Machine-learning estimates, not calculations

formula, space group, case, method, remark, result
rutile SnO2, -, C on O's site next to a vacancy of Sn, surrogate HSE06, -, binding energy at E_F = mid-gap 7.1 eV
wurtzite AlN, P63mc, nearest-neighbor pair of a vacant N site and Sn replacing an Al atom, ML-estimated HSE06, shallow levels aren't counted, thermodynamic -2/-3 level above the valence band 5.38 eV